Values estimated by a neural network for known or invented materials (not simulated directly)

Calculations on YNi3Ge2Pd7Pt (space group I4/mmm, no. 139) with ML-r²SCAN yield a bulk modulus B of 172 GPa.